Estimates, from a fitted model

# ML-estimated resistivity [μΩ·cm]; ML-estimated room-temperature thermal conductivity [W/(m K)]; ML-estimated Debye temperature [K]; ML-estimated linear thermal expansivity [10⁻⁶/K]; ML-estimated indentation hardness [gigapascals]
Co$_4$Sn$_{13}$Yb$_3$: 61, 11.6, 244, 16.0, 3.41
CrGeS: 200, 3.76, 383, 13.2, 3.56
Au$_4$In$_2$Nd: 47.4, 16.2, 175, 16.2, 2.99
Si$_2$SnV$_3$: 89, 7.3, 489, 9.8, 8.5
Al$_2$Pd$_2$Pr: 46.3, 18.3, 222, 12.9, 4.60
hexagonal CdLaMg (space group #189): 88, 9.9, 201, 15.3, 2.03
Hf$_4$O$_3$: 105, 7.5, 361, 7.8, 13.1
orthorhombic Au$_{12}$B$_6$Ce (space group #36): 52, 15.4, 198, 12.6, 4.71
Ga3PrSn: 49.4, 16.6, 241, 16.4, 2.57
B$_2$Cr$_5$Si: 78, 18.4, 697, 9.5, 15.4
Co$_2$GaMg: 12.9, 63, 477, 12.6, 6.2
ErMg$_4$Pt: 33.7, 23.3, 271, 16.5, 3.69
cubic Sc$_{0.76}$Hf$_{0.24}$Al$_3$ (space group #221): 22.2, 37.3, 522, 14.9, 2.80
Ce$_6$P: 179, 2.44, 157, 11.2, 0.94